Surrogate-model predictions for materials that may not exist

We ran ML-r2SCAN meta-GGA on BaAuIn (P-62m) and found that its permittivity at 633 nm (ε2) is 14.